monoclinic K3La2PrMo6O24 in No. 8 by ML-r2SCANh => ε∞ 3.30
rhombohedral Sr3InRhS6 (strontium indium rhodium sulfide) in No. 167 by ML-r²SCAN => ε∞ 6.51
tetragonal Ba3Co2O6 (barium cobalt oxide) in No. 139 by ML-HSE06, on the structure from r2SCANh => ion-clamped dielectric constant from the HSE06 hybrid functional 4.80
Cu3TaTe2S2 in Cmm2 by ML-r²SCAN => ε∞ 7.15
monoclinic NaRhSi2O6 in No. 15 by ML-r2SCAN+U and HSE06 => ε∞ 3.43
cubic aluminum antimonide in No. 216 by ML-r²SCAN => ε∞ 10.2
monoclinic HgNb2O6 (mercury niobium oxide) in No. 14 by ML-r²SCAN => optical dielectric constant calculated with r2SCAN 5.71
monoclinic C11H13NO in No. 4 by ML-r²SCAN => ε∞ 2.75
GaLuO3 in Pnma by ML-HSE06, on the structure from r2SCAN => ion-clamped dielectric constant from the HSE06 hybrid functional 3.99
orthorhombic Y3Si5ON9 in No. 57 by ML-r²SCAN => optical dielectric constant calculated with r2SCAN 4.83
rhombohedral CdIn4P4Se in No. 160 by ML-r2SCAN and r2SCAN+rVV10 => ε∞ 9.1
orthorhombic ZnHf2O5 (zinc hafnium oxide) in No. 63 by ML-HSE => ε∞ 3.57
BaBi4Sn4O15 in P2/c by ML-r²SCAN => ε∞ 4.83
triclinic SrTa4Cr2PdO18 in No. 1 by ML-HSE => ε∞ 4.50
orthorhombic RDP in No. 43 by ML-r²SCAN => ε∞ 2.25
triclinic Ba2Sc2Se5 (barium scandium selenide) in No. 2 by ML-HSE => ε∞ 6.12
tetragonal LaIn3S6 (lanthanum indium sulfide) in No. 82 by ML-HSE => ε∞ 6.21
CaMgSO in R3 by ML-r²SCAN => ε∞ 3.69
rhombohedral C8I12FeNa2N12 in No. 148 by ML-r2SCAN and r2SCAN+rVV10 => ε∞ 3.79
orthorhombic TlNOF2 in No. 35 by ML-r²SCAN => ε∞ 2.89
triclinic Na2MnRh2S6 (sodium manganese rhodium sulfide) in No. 2 by ML-r²SCAN => ε∞ 10.7
monoclinic RbTl2LaS3 (rubidium thallium lanthanum sulfide) in No. 11 by ML-r²SCAN => ε∞ 5.63
BaSrCaAlO4F in P-1 by ML-HSE => ε∞ 3.08
triclinic Al3O4(OH) in No. 2 by ML-HSE => ε∞ 2.93